{"formula": "RbV2Sn2Br9", "sg": "I41md", "xc": "ML-r2SCAN+rVV10", "predicted hydrostatic deformation potential of the gap (dE_g/dlnV) [eV]": 1.04}
{"formula": "ZnLa2O4", "sg": "P21/c", "xc": "ML-r2SCAN", "predicted hydrostatic deformation potential of the gap (dE_g/dlnV) [eV]": -2.18}
{"formula": "P4Re", "sg": "Pbca", "xc": "ML-r2SCAN", "predicted hydrostatic deformation potential of the gap (dE_g/dlnV) [eV]": -0.71}
{"formula": "N2O3Ti3", "sg": "Cmcm", "xc": "ML-r2SCAN", "predicted hydrostatic deformation potential of the gap (dE_g/dlnV) [eV]": -0.60}
{"formula": "BaV3F6", "sg": "Cmmm", "xc": "ML-r2SCAN", "predicted hydrostatic deformation potential of the gap (dE_g/dlnV) [eV]": -0.49}
{"formula": "Cu5LuNa2S5", "sg": "R-3m", "xc": "ML-r2SCAN", "predicted hydrostatic deformation potential of the gap (dE_g/dlnV) [eV]": -1.41}
{"formula": "Cu2Mn3O19V6", "sg": "P2_1/m", "xc": "ML-r2SCAN+U", "predicted hydrostatic deformation potential of the gap (dE_g/dlnV) [eV]": 2.10}
{"formula": "Cd2F5Mg2N", "sg": "C2/m", "xc": "ML-r2SCAN", "predicted hydrostatic deformation potential of the gap (dE_g/dlnV) [eV]": -2.10}
{"formula": "P2Te2O9", "sg": "Cc", "xc": "ML-r2SCAN", "predicted hydrostatic deformation potential of the gap (dE_g/dlnV) [eV]": -3.95}
{"formula": "AsHLa2O2", "sg": "Cmcm", "xc": "ML-r2SCAN", "predicted hydrostatic deformation potential of the gap (dE_g/dlnV) [eV]": -0.11}
{"formula": "Ge11O24V", "sg": "Pm", "xc": "ML-r2SCAN+U", "predicted hydrostatic deformation potential of the gap (dE_g/dlnV) [eV]": -3.12}
{"formula": "Ba3O4Zn", "sg": "R-3c", "xc": "ML-r2SCAN+U", "predicted hydrostatic deformation potential of the gap (dE_g/dlnV) [eV]": 0.28}
{"formula": "calcium ferrite-type In2O4Sr", "xc": "ML-r2SCAN", "predicted hydrostatic deformation potential of the gap (dE_g/dlnV) [eV]": -6.04}
{"formula": "Be3F6GeTe2", "sg": "Cc", "xc": "ML-r2SCAN", "predicted hydrostatic deformation potential of the gap (dE_g/dlnV) [eV]": -0.39}
{"formula": "Ba4O12Pr2SbTa", "sg": "Fm-3m", "xc": "ML-r2SCAN", "remark": "4f levels left out", "predicted hydrostatic deformation potential of the gap (dE_g/dlnV) [eV]": -5.62}
{"formula": "C10H8N14Zn", "sg": "P-1", "xc": "ML-r2SCAN+rVV10", "predicted hydrostatic deformation potential of the gap (dE_g/dlnV) [eV]": 0.69}
{"formula": "Hg3Li12Mg6O26Te3Zn2", "sg": "Pna2_1", "xc": "ML-r2SCAN+rVV10", "predicted hydrostatic deformation potential of the gap (dE_g/dlnV) [eV]": -2.25}
{"formula": "Ca6O12SeTe", "sg": "R3", "xc": "ML-r2SCAN", "predicted hydrostatic deformation potential of the gap (dE_g/dlnV) [eV]": -4.87}
{"formula": "OsP4Si2", "sg": "C2/c", "xc": "ML-r2SCAN", "predicted hydrostatic deformation potential of the gap (dE_g/dlnV) [eV]": -0.38}
{"formula": "Ge2H19C17I2Br2N", "sg": "C2/m", "xc": "ML-r2SCAN+rVV10", "predicted hydrostatic deformation potential of the gap (dE_g/dlnV) [eV]": 1.07}
{"formula": "C9H8O4S", "sg": "P-1", "xc": "ML-r2SCAN+rVV10", "predicted hydrostatic deformation potential of the gap (dE_g/dlnV) [eV]": 1.58}
{"formula": "AsFNi2O4", "sg": "Cc", "xc": "ML-r2SCAN", "predicted hydrostatic deformation potential of the gap (dE_g/dlnV) [eV]": -2.08}
{"formula": "Br6Li2Re", "sg": "P2_1/c", "xc": "ML-r2SCAN+rVV10", "predicted hydrostatic deformation potential of the gap (dE_g/dlnV) [eV]": 1.18}
{"formula": "As2SZr2", "sg": "P-3m1", "xc": "ML-r2SCAN", "predicted hydrostatic deformation potential of the gap (dE_g/dlnV) [eV]": 2.71}